Calculated results with some random noise added

| Formula | Symmetry | Case | Functional | Remark | Result |
|---|---|---|---|---|---|
| BN | #216 | Ta_i migration, zinc-blende, charge state +2, unpaired electrons: 1 | approximate r2SCAN | - | migration barrier (in all three dimensions) 1.8 eV |
| gallium arsenide (GaAs) | - | Ru_i migration, charge state +2 | approximate r2SCAN | At the highest saddle the closed shell isn't the lowest electronic state; If the spin changes on the way, to 2 unpaired electrons, the barrier in r2SCAN in the smaller cell could be as low as 1.29 eV; If the spin changes on the way, to 4 unpaired electrons, the barrier in r2SCAN in the smaller cell could be as low as 1.36 eV | migration barrier (in all three dimensions) 2.25 eV |
| hafnium oxide (HfO2) | #29 | interstitial vanadium diffusion, polar orthorhombic, charge state +5 | approximate r2SCAN | - | migration barrier (along [0 0 1]) 2.27 eV |
| HfSiO4 | #141 | Cl_i migration, zircon-type, charge state +1 | approximate HSE06 | The lowest form's or the saddle's largest moves, in the smaller cell and then in HSE06, add up to over 0.8 Å, so HSE06's value is less sure | migration barrier (along [0 0 1]) 0.15 eV |
| YOF | #166 | H_i migration, rhombohedral, charge state -1 | approximate r2SCAN | - | migration barrier (in all three dimensions) 1.49 eV |
| BAs | F-43m | Ti migration by the interstitial mechanism, zinc-blende, charge +1, unpaired electrons: 3 | approximate r2SCAN | If the spin changes on the way, to 1 unpaired electrons, the barrier in r2SCAN could be as low as 2.75 eV; If the spin changes on the way, to 1 unpaired electrons, the barrier in HSE06 could be as low as 2.76 eV | migration barrier (in all three dimensions) 3.13 eV |
| ZnS | F-43m | As migration by the interstitial mechanism, zinc-blende, charge -1 | approximate HSE06 | - | migration barrier (in all three dimensions) 0.67 eV |
| ZrSiO4 | I41/amd | Cl migration by the vacancy mechanism, zircon-type, on O's site, paired with a vacancy of O, charge +1 | approximate r2SCAN | At the highest saddle the closed shell isn't the lowest electronic state | migration barrier (in all three dimensions) 3.79 eV |
| zirconium nitride (ZrN) | #225 | B_i migration, rock-salt | approximate r2SCAN | - | migration barrier (in all three dimensions) 2.25 eV |
| Si3N4 | #176 | O_i migration, β-phase, charge state -2 | approximate r2SCAN | - | migration barrier (along [0 0 1]) 0.92 eV |
| yttrium oxide (Y2O3) | #206 | Ge_i migration, bixbyite, charge state 0 | approximate r2SCAN | - | migration barrier (in all three dimensions) 0.69 eV |
| titanium oxide (TiO2) | #136 | Ga_i migration, rutile, charge state +3 | approximate HSE06 | - | migration barrier (along [0 0 1]) 0.24 eV |